- cubic AlP (space group F-43m), substitutional Ge impurity at the Al site (Ge_Al), in the growth that favours it most: ML-r2SCAN with HSE06 band edges (remark: further charges may be stable) formation energy with Fermi level at valence band top (charge -1) 3.82 eV
- ZnCrO4 (space group I-4), As on O's site, in the growth that favours it most: ML-r2SCAN with HSE06 band edges (remark: further charges may be stable) formation energy with Fermi level at valence band top (charge -1) 6.85 eV
- orthorhombic ordered Si0.875Sn0.125S2 (space group Cmc2_1), substitutional P impurity at the Si site (P_Si), in the growth that favours it most: ML-r2SCAN+rVV10 with HSE06 band edges (remark: further charges may be stable) formation energy with Fermi level at valence band top (charge -1) 3.17 eV
- monoclinic KCu3Te2 (space group C2/m), H in an interstitial position (H_i), in the growth that favours it most: ML-r2SCAN with HSE06 band edges (remark: further charges may be stable) formation energy with Fermi level at valence band top (charge -1) 1.77 eV
- monoclinic NaErO2 (space group C2/c), H in an interstitial position (H_i), in the growth that favours it most: ML-r2SCAN with HSE06 band edges (remark: further charges may be stable) formation energy with Fermi level at valence band top (charge -1) 6.36 eV
- AlAuS3 (space group Pnma), Au on S's site, in the growth that favours it most: ML-r2SCAN with HSE06 band edges (remark: further charges may be stable) formation energy with Fermi level at valence band top (charge -1) 2.84 eV
- monoclinic Y2OS2 (space group P2_1/c), substitutional N impurity at the O site (N_O), in the growth that favours it most: ML-r2SCAN with HSE06 band edges (remark: further charges may be stable) formation energy with Fermi level at valence band top (charge -1) 2.46 eV
- orthorhombic ordered CdTe0.25Se0.75 (space group Pmm2), substitutional Mg impurity at the Cd site (Mg_Cd), in the growth that favours it most: ML-r2SCAN+rVV10 with HSE06 band edges (remark: further charges may be stable) formation energy with Fermi level at valence band top (charge -1) 2.47 eV
- monoclinic GeS2 (space group P2_1/c), substitutional Se impurity at the S site (Se_S), in the growth that favours it most: ML-r2SCAN+rVV10 with HSE06 band edges (remark: further charges may be stable) formation energy with Fermi level at valence band top (charge -1) 3.73 eV
- cubic BiRhS (space group P2_13), substitutional Se impurity at the S site (Se_S), in the growth that favours it most: ML-r2SCAN with HSE06 band edges (remark: further charges may be stable) formation energy with Fermi level at valence band top (charge -1) 1.57 eV
- Mn3TeS2 (space group Cc), H on S's site, in the growth that favours it most: ML-r2SCAN with HSE06 band edges (remark: further charges may be stable) formation energy with Fermi level at valence band top (charge -1) 2.80 eV
- trigonal Ca2Bi2Se5 (space group P-3m1), substitutional Cr impurity at the Ca site (Cr_Ca), in the growth that favours it most: ML-r2SCAN+rVV10 with HSE06 band edges (remark: further charges may be stable) formation energy with Fermi level at valence band top (charge -1) 1.83 eV